Approximate values from a learned model for known or invented materials.

When a (110)-oriented tetragonal Fe₂Ni₉Zn surface (P4/mmm) is calculated with ML-RPBE, the energy of adsorption of OH (GGA-RPBE) is -0.33 eV.